Estimates for ideal, clean interfaces

Q: What does ML-estimated r2SCAN+rVV10 give for CuAu3(110) on a CuAu(101) substrate?
A: The work of separation per unit area is 2.39 J/m².

Task: estimate the ML-estimated r2SCAN+rVV10 result for TiSi2(001) (Fddd) on a PbF2(110) substrate (remark: this method failed a lab check: work of separation).
Answer: work of separation per unit area 1.14 J/m²

Task: estimate the ML-estimated r2SCAN+rVV10 result for Fm-3m Pd(111) on I4/mcm Nb5Si3(110).
Answer: work of separation per unit area 4.64 J/m²

Task: estimate the ML-estimated r2SCAN+rVV10 result for P-3m1 Co2AlSi2(01-11) on I4/mmm Ba2ZrO4(001) (remark: this method failed a lab check: work of separation).
Answer: work of separation per unit area 1.06 J/m²

Q: What does ML-estimated r2SCAN+rVV10 give for the Si3N4(10−10) (α-silicon nitride structure)–TiAl(101) interface (remark: this method failed its lab check)?
A: The interface separation energy is 2.98 J/m².

Task: estimate the ML-estimated r2SCAN+rVV10 result for P4132 Mo3Al2C(110) on F-43m GaAs(110) (remark: this method failed a lab check: work of separation).
Answer: work of separation per unit area 1.98 J/m²

Task: estimate the ML-estimated r2SCAN+rVV10 result for TaIr3(110) on an InSb(110) substrate (remark: this method failed a lab check: work of separation).
Answer: work of separation per unit area 3.05 J/m²

Task: estimate the ML-estimated r2SCAN+rVV10 result for Ca2Ge(100) on a CaMoO4(101) substrate.
Answer: work of separation per unit area 1.13 J/m²

Q: What does ML-estimated r2SCAN+rVV10 give for LaZn(100) on an OsAs2(010) substrate (remark: this method failed a lab check: work of separation)?
A: The work of separation per unit area is 2.5 J/m².

Task: estimate the ML-estimated r2SCAN+rVV10 result for P-3m1 CaMg2N2(0001) on Pn-3m Cu2O(111).
Answer: work of separation per unit area 1.59 J/m²

Task: estimate the ML-estimated r2SCAN+rVV10 result for the LaGaO3(120) (orthorhombic perovskite structure)–Co(0001) interface (remark: this method failed a lab check: a work of adhesion's change between two substrates).
Answer: interface separation energy 1.4 J/m²

Task: estimate the ML-estimated r2SCAN+rVV10 result for ScRh3(111) on a tetragonal MoO2(101) substrate.
Answer: work of separation per unit area 3.11 J/m²